Surrogate-model predictions

formula	symmetry	case	theory	remark	result
4H-SiC	P63mc	Cl on C's site next to S on C's site	ML-estimated HSE06	shallow levels aren't counted	trap level E_t − E_v (4+/5+) 1.02 eV
2H-MoS2	P63/mmc, hexagonal	Na_Mo–Se_S complex	ML-HSE06	shallow levels aren't counted	trap level E_t − E_v (2-/-) 0.76 eV
bixbyite In2O3	Ia-3	vacancy of O next to interstitial Cu	estimated HSE06	shallow levels aren't counted	trap level E_t − E_v (3+/4+) 0.65 eV
Hf1 O2	Pca21, orthorhombic	I_O–Na_i complex	ML-predicted HSE06	shallow levels aren't counted	trap level E_t − E_v (0/2+) 4.86 eV
rutile TiO2	P42/mnm, tetragonal	F_O–P_Ti complex	ML-predicted HSE06	shallow levels aren't counted	trap level E_t − E_v (0/2+) 3.01 eV
ordered Hf0.5Zr0.5O2	Pc, monoclinic	v_Zr–F_i complex, ordered arrangement of the alloy atoms	surrogate HSE06	shallow levels aren't counted	acceptor ionization energy (-/0) 1.07 eV
zinc-blende Si0.5Ge0.5	-	B_Si–Zn_Ge complex, ordered arrangement of the alloy atoms	surrogate HSE06	shallow levels aren't counted	trap level E_t − E_v (3-/2-) 0.48 eV
B1 MgO	-	C_O–H_i complex	surrogate HSE06	shallow levels aren't counted	trap level E_t − E_v (5+/7+) 0.32 eV
2H-WS2	-	Fe_W–v_S complex	ML-predicted HSE06	shallow levels aren't counted	acceptor ionization energy (-/0) 0.88 eV
beta-Ga2O3	-	Mo_Ga–S_O complex	surrogate HSE06	shallow levels aren't counted	trap level E_t − E_v (3+/5+) 0.88 eV
m-ZrO2	-	Sr_Zr–W_Zr complex	ML-predicted HSE06	shallow levels aren't counted	trap level E_t − E_v (2+/3+) 0.27 eV
alpha-quartz SiO2	P3221, trigonal	Ge_Si–Sb_Si complex	surrogate HSE06	shallow levels aren't counted	trap level E_t − E_v (-/+) 4.62 eV
diamond cubic Si	Fd-3m, cubic	Br_Si–P_Si complex	ML-estimated HSE06	shallow levels aren't counted	trap level E_t − E_v (0/+) 0.85 eV
wurtzite AlN	P63mc	interstitial Be next to interstitial H	ML-HSE06	shallow levels aren't counted	trap level E_t − E_v (+/3+) 1.67 eV
Ge-I	-	Al_Ge–N_i complex	ML-HSE06	shallow levels aren't counted	acceptor ionization energy (-/0) 0.72 eV
rhombohedral LaAlO3	R-3c	Sr on La's site next to Ti on La's site	ML-predicted HSE06	shallow levels aren't counted	trap level E_t − E_v (+/2+) 0 eV
zinc-blende GaAs	F-43m, cubic	Sc_Ga–Ni_i complex	ML-HSE06	shallow levels aren't counted	trap level E_t − E_v (0/+) 0.21 eV
ZnTe	F-43m	C on Zn's site next to Fe on Zn's site	ML-HSE06	shallow levels aren't counted	trap level E_t − E_v (2-/0) 1.83 eV
cubic Y2O3	Ia-3, cubic	B_Y–B_Y complex	estimated HSE06	shallow levels aren't counted	trap level E_t − E_v (0/+) 1.36 eV
zinc-blende GaP	F-43m, cubic	Zn_Ga–Zn_Ga complex	estimated HSE06	shallow levels aren't counted	acceptor ionization energy (-/0) 0.06 eV
wurtzite GaN	-	In_Ga–v_Ga complex	estimated HSE06	shallow levels aren't counted	acceptor ionization energy (-/0) 1.39 eV
O4 Si1 Zr1	I41/amd, tetragonal	N_O–K_i complex	ML-HSE06	shallow levels aren't counted	trap level E_t − E_v (+/2+) 1.27 eV
α-Al2O3	-	Fe_Al–H_i complex	ML-predicted HSE06	shallow levels aren't counted	trap level E_t − E_v (0/+) 3.22 eV
beta-Si3N4	-	P_N–K_i complex	ML-HSE06	shallow levels aren't counted	trap level E_t − E_v (+/2+) 0.33 eV